Estimates, from a fitted model

For each compound: ML-estimated atomic volume [Å³]; ML-estimated melting point [K]
triclinic Li2AsB3O8 [P-1] is 9.69 1021
Na3GdCl6 is 25.3 875
SrBiO(VO4) is 15.46 1350
V2Fe3O8 is 11.16 1614
Zn3LiSn2O6 is 13.93 1272
KH2C3ClO3 is 13.14 500
PCuHPbO5 is 11.99 1105
Ag0.92K0.08SbO3 is 13.39 1339